ML-HSE gives the Hf_Y defect in monoclinic Y2(CN2)3 (No. 12) (remark: further charges may be stable) a transition level above valence band (+1/0) of 3.12 eV. ML-r2SCAN with HSE06 band edges predicts that the Se_Cl defect in tetragonal TbBiO2Cl2 (No. 99) (remark: further charges may be stable; 4f levels left out) has a transition level above valence band (+1/0) of 1.19 eV. ML-r2SCAN with HSE06 band edges gives the V_In defect in monoclinic MnIn2AlS6 (No. 15) (remark: further charges may be stable) a transition level above valence band (+1/0) of 0.55 eV. ML-r2SCAN with HSE06 band edges gives V on Ta's site in NdTaO4 (P2/c) (remark: further charges may be stable; 4f levels left out) a transition level above valence band (+1/0) of 1.02 eV.